Rough figures, taken from calculations and perturbed at random

Q: What does approximate HSE06 give for the first-neighbour pair formed by Nb occupying one Hf site and Lu at a site normally held by Hf in monoclinic HfO2 (P21/c)?
A: The binding energy (positive if they attract) (Fermi level at mid-gap) is 0.36 eV.